To the reader: each result here is what a machine-learned model estimates the named functional would give, not a calculation or measurement. Some random noise has been added.

The ML-HSE06 prediction for the interstitial trapping energy (energy before capture minus energy after, neutral charge states throughout) of an extra Al atom between lattice sites bound to a dopant-vacancy complex of composition Sb2V in Ge (Fd-3m) is 4.3 eV.
ML-HSE06 | the 1NN complex of the Zn interstitial with an extra Li atom between lattice sites in silicon | binding energy (separated minus paired, all defects neutral) | 0.9 eV
If ML-HSE06 is used for Ru at an interstitial site adjacent to Hf at an interstitial site in Ge (Fd-3m), the resulting defect binding energy (pair and separate parts all uncharged, positive means bound) is 1.9 eV.
We report the ML-r2SCAN+rVV10 interfacial work of separation (both surfaces relaxed, impurity retained by the one that binds it more strongly) for Pt(111)/IrO2(110) (rutile structure) with Al impurities at 1.4e15 cm⁻² between film and substrate (remark: this method has passed no lab check, and failed one on pairs that react) as about 3.60 J/m2.
In this work, the interfacial work of separation for C-ended tungsten carbide-type WC(0001) covered first with B at an areal density of 6.8 nm^-2 and then with Ru(0001) (remark: not checked against measurements) at the ML-r2SCAN level is about 3.0 J/m2.
The ML-r2SCAN functional places the relaxed separation work (lower of the values for leaving the impurity on the film or on the substrate) for the Nb(110)/Pb-ended tetragonal perovskite-type PbTiO3(100) junction incorporating B impurities at 1.1e15 cm⁻² (remark: not checked against measurements) at about 1.1 J/m².
The ML-r2SCAN segregation energy (dopant energy at the best interface site minus that inside the semiconductor) for Zn substituting for Ge at an interface site in the CaSi/Ge(001) stack (remark: an idealized interface) is -1.2 eV.
Using ML-HSE06, we find that the pair dissociation energy (energy needed to split the neutral pair into isolated neutral defects) for one Pd atom in place of a host Si atom next to a single Cu interstitial in SiGe, ordered as zinc blende (the real alloy is random) is about 1.93 eV.
The ML-HSE06 functional places the interstitial-to-cluster binding energy for the Pd interstitial bound to a monovacancy with two Ga substituted in its first shell in Si (Fd-3m) (remark: all defects neutral) at about 3.3 eV.
Result for the Au(001)-on-rock salt-type MgO(001) interface carrying 3.8 atoms of Al per square nanometre (remark: this method failed a lab check: a work of adhesion's change between two substrates), ML-r2SCAN+rVV10 level, film-substrate work of separation (including relaxation, with the impurity remaining on the surface where it is more stable): about 0.90 J/m2.
Estimated stepwise interstitial binding energy for a single F interstitial held at the vacancy-dopant cluster Mg3V in Si (remark: all defects neutral) (ML-HSE06): about 3.9 eV.
Method: ML-r2SCAN; property: segregation energy (best interface site versus semiconductor bulk, negative values favour pile-up); structure: Sb at a site normally held by Si at the interface between NiSi and SiGe(110) (remark: an idealized interface); value: -0.6 eV.
Applied to the nearest-neighbour configuration of the Se-on-O substitution and Al at a site normally held by La in hexagonal La2O3, ML-HSE06 gives the defect-pair binding energy (all species neutral, positive for attraction) as 0.32 eV.
When ZnS with one C atom in place of a host S atom sitting right next to the Y_Zn substitutional defect is treated with ML-HSE06, the neutral-state binding energy is 3.6 eV.
In ML-r2SCAN, the segregation energy (best interface site versus semiconductor bulk, negative values favour pile-up) associated with the C interstitial at the EuSi2/Si(001) interface (remark: an idealized interface) is -3.3 eV.
The ML-HSE06 result for the pairing energy (isolated neutral defects minus neutral pair, positive if bound) of one Cr atom adsorbed on the sheet as a nearest neighbour of Ge substituting for Mo in monolayer MoS2 is 3.79 eV.
For a defect pair in silicon with one Ag atom in place of a host Si atom next to the Hf_Si substitutional defect, the ML-HSE06 pair dissociation energy (energy needed to split the neutral pair into isolated neutral defects) is 0.86 eV.
